A fitted model's guesses for known or invented materials (not first-principles results):

[ML-r2SCAN with HSE06 band edges] Rh2Sb on 3C-SiC(001) (remark: this method failed a lab check): p-SBH = 1.5 eV
[ML-r2SCAN with HSE06 band edges] IrSn on H-terminated diamond(001) (remark: this method failed a lab check): p-SBH = 0.3 eV
[ML-r2SCAN with HSE06 band edges] Hf2Si/GaAs(100) stack (remark: this method failed a lab check): p-SBH = 0.7 eV
[ML-r2SCAN with HSE06 band edges] Ti2Pd3/Si(111) stack, with Er segregation (remark: this method failed a lab check; 4f levels left out): p-SBH = 0.7 eV
[ML-r2SCAN with HSE06 band edges] CoSn2 on ZnO(0001) (remark: this method failed a lab check): p-SBH = 2.8 eV
[ML-r2SCAN with HSE06 band edges] MnSi on ZnO(000-1) (remark: this method failed a lab check): p-SBH = 2.6 eV
[ML-r2SCAN with HSE06 band edges] ZrGe/AlGaN2(0001) stack (remark: this method failed a lab check): p-SBH = 2.8 eV
[ML-r2SCAN with HSE06 band edges] Er5Si3 on Si(110) (remark: this method failed a lab check; 4f levels left out): p-SBH = 0.8 eV
[ML-r2SCAN with HSE06 band edges] Ni3B/AlGaAs2(110) stack (remark: this method failed a lab check): p-SBH = 0.9 eV
[ML-r2SCAN with HSE06 band edges] VPt2/Ge(110) stack (remark: this method failed a lab check): p-SBH = 0.0 eV
[ML-r2SCAN with HSE06 band edges] InP3/GaAs(100) stack (remark: this method failed a lab check): p-SBH = 0.7 eV
[ML-r2SCAN with HSE06 band edges] Ni2Ge/β-Ga2O3(-201) stack (remark: this method failed a lab check): p-SBH = 3.5 eV